Machine-learning estimates, not calculations

hexagonal Lu (0001) with a cubic PrCd (111) overlayer
functional: ML-estimated r2SCAN+rVV10
work of separation: 2.04 J/m²

Pm-3n Nb3Pt(110) on Pm-3m LiTl(110)
functional: ML-estimated r2SCAN+rVV10
work of separation: 2.46 J/m²

cubic RhSi (100) with a cubic Pd3Sn (111) overlayer
functional: ML-estimated r2SCAN+rVV10
work of separation: 2.81 J/m²

P-62m Pt2Ge(10-10) on P4/mbm Hf3Si2(110)
functional: ML-estimated r2SCAN+rVV10
work of separation: 4.97 J/m²

cubic BaSe (100) with a cubic BeS (100) overlayer
functional: ML-estimated r2SCAN+rVV10
work of separation: 1.41 J/m²

orthorhombic PdP2O6 (010) with a hexagonal WC (10-10) overlayer
functional: ML-estimated r2SCAN+rVV10
remark: this method failed a lab check: work of separation
work of separation: 0.99 J/m²

orthorhombic CoB (001) with a hexagonal WN (10-10) overlayer
functional: ML-estimated r2SCAN+rVV10
work of separation: 2.41 J/m²

P63/mcm Sc5Si3(10-10) on P31c Si3N4(10-10)
functional: ML-estimated r2SCAN+rVV10
remark: this method failed a lab check: work of separation
work of separation: 3.51 J/m²

Cmcm HfSi2(021) on P63/mmc CrSb(0001)
functional: ML-estimated r2SCAN+rVV10
work of separation: 2.73 J/m²

tetragonal MoSi2 (001) with a tetragonal Gd2BiO2 (103) overlayer
functional: ML-estimated r2SCAN+rVV10
work of separation: 1.62 J/m²

tetragonal Ca4Bi2O (001) with a cubic CoSi (100) overlayer
functional: ML-estimated r2SCAN+rVV10
remark: this method failed a lab check: work of separation
work of separation: 1.27 J/m²

P-3m1 Co2AlSi2(01-11) on Cc Cu2SnS3(010)
functional: ML-estimated r2SCAN+rVV10
remark: this method failed a lab check: work of separation
work of separation: 1.66 J/m²

orthorhombic Y3Ge5 (011) with a cubic SrPd2 (100) overlayer
functional: ML-estimated r2SCAN+rVV10
work of separation: 2.57 J/m²

hexagonal Re (0001) with a hexagonal AuSn (0001) overlayer
functional: ML-estimated r2SCAN+rVV10
work of separation: 2.97 J/m²

orthorhombic SiSe2 (010) with an orthorhombic ScGe (010) overlayer
functional: ML-estimated r2SCAN+rVV10
remark: this method failed a lab check: work of separation
work of separation: 0.57 J/m²

cubic HoHg (110) with a hexagonal WN (0001) overlayer
functional: ML-estimated r2SCAN+rVV10
work of separation: 4.13 J/m²

tetragonal PdHg (101) with an orthorhombic NiGe (101) overlayer
functional: ML-estimated r2SCAN+rVV10
work of separation: 2.24 J/m²

I-4 Zr3Te(100) on P4/nmm CaHI(001)
functional: ML-estimated r2SCAN+rVV10
remark: this method failed a lab check: work of separation
work of separation: 0.51 J/m²

Pm-3m TmTl(110) on Fm-3m Na2O(110)
functional: ML-estimated r2SCAN+rVV10
remark: this method failed a lab check: work of separation
work of separation: 1.94 J/m²

orthorhombic ZrSi2 (001) with a cubic Cu3Au (100) overlayer
functional: ML-estimated r2SCAN+rVV10
work of separation: 3.13 J/m²

monoclinic TaAs2 (10-1) with a cubic Ir (100) overlayer
functional: ML-estimated r2SCAN+rVV10
work of separation: 3.55 J/m²

Pm-3m AuZn(110) on Fm-3m Pt(110)
functional: ML-estimated r2SCAN+rVV10
work of separation: 3.96 J/m²

cubic BAs (110) with a cubic NaBr (110) overlayer
functional: ML-estimated r2SCAN+rVV10
work of separation: 0.27 J/m²

film of Ni (111) on Ru-terminated RuSi (111)
functional: ML-estimated r2SCAN+rVV10
remark: this method has passed no lab check, and failed one on pairs that react
work of separation: 3.71 J/m²